ML-r²SCAN gives In<sub>3</sub>AsTe<sub>3</sub> (space group Pmm2) a total (electronic + ionic) dielectric constant of 14.
ML-r2SCAN+U predicts that LiMnP<sub>2</sub>O<sub>7</sub> (space group P2<sub>1</sub>) has a predicted bandgap of 1.6 eV.
ML-HSE06 predicts that K<sub>2</sub>YScO<sub>4</sub> (space group R-3m) has a high-frequency dielectric constant ε<sub>∞</sub> of 3.3.
an ML model of a learned potential predicts that non-crystalline tellurium-selenium (84 at.% Te and 16 at.% Se) has a ρ of 5.7 g/cc.
ML-DD-RSH-CAM gives a H interstitial defect in Tl<sub>2</sub>C<sub>2</sub>O<sub>7</sub> (space group C2/m) (remark: further charges may be stable) a (0/-1) level relative to the valence band maximum of 4.0 eV.
ML-r²SCAN predicts that the (102) La3AuN surface (space group Pnma, orthorhombic) has an E<sub>vac</sub> − E<sub>F</sub> of 2.5 eV.
ML-r2SCAN+rVV10 with HSE06 band edges gives monolayer MoS2 on AuAl2(111) (remark: this method failed a lab check) an electron barrier height of 0.5 eV.
ML-r²SCAN predicts that Li<sub>2</sub>Ra<sub>3</sub>V<sub>2</sub>O<sub>7</sub>Cl<sub>4</sub> (space group C2/m) has a total (electronic + ionic) dielectric constant of 11.
ML-r2SCAN with HSE06 band edges gives substitutional Au on the Hf site in Hf<sub>3</sub>SnO<sub>8</sub> (space group P2) (remark: further charges may be stable) a (+1/0) level relative to the valence band maximum of 1.5 eV.
ML-r2SCAN+rVV10 with HSE06 band edges predicts that the zinc-blende aluminum antimonide (100)/X<sub>1</sub>-La<sub>2</sub>SiO<sub>5</sub>(010) heterointerface has a valence band offset (AlSb relative to La<sub>2</sub>SiO<sub>5</sub>) of 3.8 eV.
ML-r2SCAN+rVV10 predicts that the tetragonal titanium aluminide (101)/cubic cesium bromide (100) interface (remark: this method failed a lab check) has a work of separation (WoS) of 0.5 J/m2.
ML-r2SCAN with HSE06's shift gives non-crystalline B-Bi-Ti-O (cation ratio B:Bi:Ti = 67:21:12) (remark: a learned potential made the glass; this method failed a lab check) a predicted Tauc gap of 4.2 eV.
ML-r2SCAN with HSE06 band edges predicts that substitutional Fe on the Ge site in diopside-type CaMgGe<sub>2</sub>O<sub>6</sub> (at the chemical potential limit most favorable to the defect) (remark: further charges may be stable) has a formation energy (E<sub>F</sub> = E<sub>g</sub>/2) of 1.0 eV.
ML-r2SCAN+rVV10 predicts that 2L-NiO (remark: this method failed a lab check) has a reversible work of separation per unit interface area of 0.50 J/m2.
ML-HSE06 + SOC predicts that the In<sub>x</sub>Ga<sub>1−x</sub>As (x = 0.375)/In<sub>0.375</sub>Ga<sub>0.625</sub>As<sub>0.9375</sub>P<sub>0.0625</sub> heterojunction, (001) orientation, at the in-plane lattice constant of MgS<sub>0.125</sub>Se<sub>0.875</sub> (remark: this method failed a lab check) has a conduction band offset (In<sub>0.375</sub>Ga<sub>0.625</sub>As<sub>0.9375</sub>P<sub>0.0625</sub> relative to In<sub>0.375</sub>Ga<sub>0.625</sub>As) of 0.0 eV.
ML-r²SCAN gives InAsTe<sub>3</sub> (space group C2/m) a mean κ<sub>lat</sub> at 300 K with no phonon–isotope scattering (r2SCAN phonon BTE) of 0.8 W m⁻¹ K⁻¹.
ML-r²SCAN predicts that the Sb–Ta antisite pair in TaSbMoO7 (space group Imm2, orthorhombic) (charge: 0) has a formation energy of a close antisite pair of 1.3 eV.
ML-r²SCAN gives a neutral Os monovacancy in TaOsIrZn (space group P4<sub>2</sub>/mmc) (Os-rich growth conditions) a ΔE<sub>f</sub> of 1.3 eV.
ML-r²SCAN predicts that K<sub>2</sub>HfH<sub>6</sub> (space group P-62m) has an effective mass of electrons of 1.6 mₑ.
ML-r2SCAN+rVV10 predicts that LaZnGeBr (space group P3m1) has an effective mass (holes) of 0.9 mₑ.
ML-r²SCAN gives Ag<sub>2</sub>HfTeO<sub>6</sub> (space group P-31c) a total (electronic + ionic) dielectric constant of 13.
ML-r2SCAN+rVV10 predicts that TaNi<sub>3</sub>As<sub>3</sub> (space group P6<sub>3</sub>/mcm) has a formation energy per atom of -0.3 eV/atom.
ML-r²SCAN predicts that amorphous tantalum-aluminum-boron-carbon (56 at.% Ta, 16 at.% Al, 18 at.% B and 10 at.% C) (remark: a learned potential made the glass) has a formation energy per atom (E<sub>form</sub>) of -0.2 eV/atom.
ML-r²SCAN predicts that non-crystalline Si-La-Ti-O (cation ratio Si:La:Ti = 60:27:13) (remark: a learned potential made the glass) has a formation energy per atom (ΔE<sub>f</sub>) of -3.2 eV/atom.